Values estimated by a neural network (not first-principles results).

Ru₇In₂ (P3̄m1); ML-r²SCAN, quasi-harmonic to first order; α_V/3 at 300 K (r2SCAN) 9.1 ×10⁻⁶ K⁻¹